Approximate values from a learned model for possibly hypothetical materials:

* HfSe2 (hafnium diselenide) (space group P-3m1, trigonal), Ta incorporated on the Hf sublattice: ML-r²SCAN+rVV10 with HSE06 band edges (remark: further charges may be stable) (0/+) donor level above the valence band 0.75 eV
* Ag2BeSe4Si (space group I-4, tetragonal), P incorporated on the Si sublattice: ML-r²SCAN with HSE06 band edges (remark: further charges may be stable) (0/+) donor level above the valence band 1.55 eV
* Ba3F10Hf (space group Cmcm, orthorhombic), La incorporated on the Ba sublattice: ML-r²SCAN with HSE06 band edges (remark: further charges may be stable) (0/+) donor level above the valence band 8.05 eV
* W2O3(PO4)2 (space group Pnma), interstitial H: ML-DFT-HSE06 (remark: further charges may be stable) (0/+) donor level above the valence band 3.20 eV
* BiO9Sb3 (space group P2_1/m, monoclinic), Zr incorporated on the Sb sublattice: ML-DFT-HSE06 (remark: further charges may be stable) (0/+) donor level above the valence band 0.43 eV
* RuTe2 (space group Pa-3), I on Te's site: ML-r²SCAN with HSE06 band edges (remark: further charges may be stable) (0/+) donor level above the valence band 0.75 eV
* CN8Zr7 (space group I-4, tetragonal), N vacancy: ML-DFT-HSE06 (remark: further charges may be stable) (0/+) donor level above the valence band 1.30 eV
* F6RaZr (space group Cmme, orthorhombic), Zr self-interstitial: ML-DFT-HSE06 (remark: further charges may be stable) (0/+) donor level above the valence band 7.66 eV
* Al4Ba3O9 (space group P-1, triclinic), Pb incorporated on the Al sublattice: ML-r²SCAN with HSE06 band edges (remark: further charges may be stable) (0/+) donor level above the valence band 2.82 eV
* SrMg2Te2 (space group P21/c), interstitial Mg: ML-r²SCAN+rVV10 with HSE06 band edges (remark: further charges may be stable) (0/+) donor level above the valence band 1.23 eV
* Al3NbO6 (space group P1), interstitial O: ML-DFT-HSE06 (remark: further charges may be stable) (0/+) donor level above the valence band 0.27 eV
* AlNbO4 (space group F-43m), W on Nb's site: ML-DD-RSH-CAM (remark: further charges may be stable) (0/+) donor level above the valence band 6.22 eV
* ordered In0.5Al0.5N (space group Pmc2_1, orthorhombic), Li interstitial: ML-DD-RSH-CAM (remark: further charges may be stable) (0/+) donor level above the valence band 2.92 eV
* Sr2CaWO6 (space group P21/c), Pm on Ca's site: ML-r²SCAN with HSE06 band edges (remark: further charges may be stable; 4f levels left out) (0/+) donor level above the valence band 4.07 eV
* ordered ZnSe0.25S0.75 (space group P-43m, cubic), Mn incorporated on the Zn sublattice: ML-r²SCAN with HSE06 band edges (remark: further charges may be stable) (0/+) donor level above the valence band 0.13 eV
* Hf2N2O (space group I4/mmm, tetragonal), F incorporated on the O sublattice: ML-DD-RSH-CAM (remark: further charges may be stable) (0/+) donor level above the valence band 3.83 eV
* Al3NO3 (space group R-3m, rhombohedral), Si incorporated on the Al sublattice: ML-DFT-HSE06 (remark: further charges may be stable) (0/+) donor level above the valence band 5.64 eV
* Nb2Pd3Se8 (space group Pbam, orthorhombic), Br incorporated on the Se sublattice: ML-DFT-HSE06 (remark: further charges may be stable) (0/+) donor level above the valence band 0.82 eV
* DyKSe2 (space group R-3m, rhombohedral), K self-interstitial: ML-r²SCAN+rVV10 with HSE06 band edges (remark: further charges may be stable; 4f levels left out) (0/+) donor level above the valence band 2.68 eV
* WP4O12 (space group C2/m), Cl on O's site: ML-r²SCAN with HSE06 band edges (remark: further charges may be stable) (0/+) donor level above the valence band 1.99 eV
* CuLaN2Sr (space group Pnma, orthorhombic), La on the N site: ML-DFT-HSE06 (remark: further charges may be stable) (0/+) donor level above the valence band 1.08 eV
* P2S3 (space group Ia-3, cubic), P vacancy: ML-r²SCAN with HSE06 band edges (remark: further charges may be stable) (0/+) donor level above the valence band 0.77 eV
* LaO9Ta3 (space group Pnma, orthorhombic), W incorporated on the Ta sublattice: ML-r²SCAN with HSE06 band edges (remark: further charges may be stable) (0/+) donor level above the valence band 3.15 eV
* chalcopyrite copper indium telluride, Te self-interstitial: ML-r²SCAN+rVV10 with HSE06 band edges (remark: further charges may be stable) (0/+) donor level above the valence band 0.14 eV
* Ba3Cr2K2O10W (space group P4/nmm, tetragonal), N incorporated on the O sublattice: ML-r²SCAN with HSE06 band edges (remark: further charges may be stable) (0/+) donor level above the valence band 0.81 eV
* N10Si7Sr (space group Pc, monoclinic), N vacancy: ML-r²SCAN with HSE06 band edges (remark: further charges may be stable) (0/+) donor level above the valence band 3.07 eV
* Sb6Ti3TeO18 (space group P1), Ti vacancy: ML-DFT-HSE06 (remark: further charges may be stable) (0/+) donor level above the valence band 0.68 eV
* Ag2In2S3Se (space group C2, monoclinic), Sr incorporated on the Ag sublattice: ML-r²SCAN+rVV10 with HSE06 band edges (remark: further charges may be stable) (0/+) donor level above the valence band 1.34 eV
* BaGe4Rh2S6 (space group Pbca, orthorhombic), S vacancy: ML-DD-RSH-CAM (remark: further charges may be stable) (0/+) donor level above the valence band 0.81 eV
* BaSiO3 (barium metasilicate) (space group R-3, rhombohedral), Fe incorporated on the Ba sublattice: ML-DFT-HSE06 (remark: further charges may be stable) (0/+) donor level above the valence band 1.91 eV
* ordered Hf0.875Ti0.125O2 (space group P1, triclinic), Cr incorporated on the Hf sublattice: ML-r²SCAN with HSE06 band edges (remark: further charges may be stable) (0/+) donor level above the valence band 1.58 eV
* BiSc3Te6 (space group Pmc2_1, orthorhombic), Bi on the Te site: ML-r²SCAN+rVV10 with HSE06 band edges (remark: further charges may be stable) (0/+) donor level above the valence band 0.07 eV